Neural-network predictions for possibly hypothetical materials:

Crystal; Space group; Theory; Predicted smallest direct band-gap energy Eg,dir [eV]
Sr4SnO2S3; R-3m; ML-r²SCAN; 2.40